Machine-learning estimates, not calculations

YP(100) deposited on ZnSnAs$_2$(100) by surrogate r2SCAN+rVV10 (remark: this method failed a lab check: work of separation) -> ideal work of separation 1.1 J/m²
Nb$_2$AlC(10-10) deposited on TaAs(103) by surrogate r2SCAN+rVV10 -> ideal work of separation 1.9 J/m²